Machine-learning estimates, not calculations

Formula & Method & Remark & Work of separation [J/m²] \\
\hline
CuPN₂(110) covered by CuTe(001) & ML-r²SCAN+rVV10 & this method failed a lab check: work of separation & 0.54 \\
PbTe(100) covered by Zr₂Si(001) & ML-r²SCAN+rVV10 & this method failed a lab check: work of separation & 2.3 \\
NaAlF₄(010) covered by YZn(110) & ML-r²SCAN+rVV10 & this method failed a lab check: work of separation & 0.7 \\
P42/mnm ZnF2(110) on Cc Cu2GeSe3(010) & ML-r²SCAN+rVV10 & - & 0.31 \\
Pnma IrGe(011) on Pnma PdSi(011) & ML-r²SCAN+rVV10 & - & 3.55 \\
K₂S(111) covered by Zr₃AlN(010) & ML-r²SCAN+rVV10 & this method failed a lab check: work of separation & 0.83 \\
Fm-3m Pb(100) on Im-3m V(100) & ML-r²SCAN+rVV10 & - & 2.16 \\
LiAlGe(110) covered by LaZn(110) & ML-r²SCAN+rVV10 & this method failed a lab check: work of separation & 1.75 \\
Zr(101̄1) covered by Pb(111) & ML-r²SCAN+rVV10 & - & 2.31 \\
wurtzite CuI(0001)B covered by TiAl(001) & ML-r²SCAN+rVV10 & this method failed a lab check: work of separation & 1.91 \\
hexagonal Co(0001) covered by Pd₄S(100) & ML-r²SCAN+rVV10 & - & 3.26 \\
ZnTe(111)B covered by BaO₂(110) & ML-r²SCAN+rVV10 & - & 0.49 \\
Ca₂Si(100) covered by Sb(0001) & ML-r²SCAN+rVV10 & this method failed a lab check: work of separation & 0.68 \\
TaC(100) covered by Hf₂Ge(101) & ML-r²SCAN+rVV10 & - & 2.77 \\
Be(0001) covered by Ti₂GaN(0001) & ML-r²SCAN+rVV10 & - & 4.56 \\
SrCaSi(001) covered by ZrTe(112̄0) & ML-r²SCAN+rVV10 & this method failed a lab check: work of separation & 0.95 \\
CaIr₂P₂(101̄0) covered by Na₂Se(110) & ML-r²SCAN+rVV10 & - & 1 \\
Ho₂O₃(110) covered by TaB₂(101̄1) & ML-r²SCAN+rVV10 & this method failed a lab check: work of separation & 1.46 \\
PbSe(110) covered by Na₃OCl(100) & ML-r²SCAN+rVV10 & - & 0.67 \\
BaBr₂(001) covered by BaCu₂Se₂(101) & ML-r²SCAN+rVV10 & - & 0.57 \\
LaPt₂(111) covered by YH₂(111) & ML-r²SCAN+rVV10 & - & 1.88 \\
LaLuO₃(100) covered by InP(110) & ML-r²SCAN+rVV10 & - & 1.37 \\
ZrSi₂(021) covered by FePd(001) & ML-r²SCAN+rVV10 & - & 3.79 \\
ZnAl₂O₄(110) covered by Sr₂Ta₂O₇(010) & ML-r²SCAN+rVV10 & - & 1.22 \\
CaO(100) covered by Cs₂TeCl₆(100) & ML-r²SCAN+rVV10 & - & 0.21 \\
P63/mmc Co(0001) on Fm-3m Au(111) & ML-r²SCAN+rVV10 & - & 3.05 \\
SiO₂(001) (I4̄2d) covered by KAlF₄(001) & ML-r²SCAN+rVV10 & - & 1.34 \\
Fd-3m LuIr2(111) on Pm-3m SrMg(111) & ML-r²SCAN+rVV10 & - & 2.87 \\
P6/mmm YGa2(0001) on I-42d CuInSe2(101) & ML-r²SCAN+rVV10 & this method failed a lab check: work of separation & 2.68 \\
Ti(101̄0) covered by Ti₂GaC(101̄0) & ML-r²SCAN+rVV10 & - & 3.55 \\
Au(001) on NiGe(111) & ML-r²SCAN+rVV10 & this method has passed no lab check, and failed one on pairs that react & 2.35 \\
Ag₂BaSnS₄(100) covered by TiRu(110) & ML-r²SCAN+rVV10 & this method failed a lab check: work of separation & 2.29 \\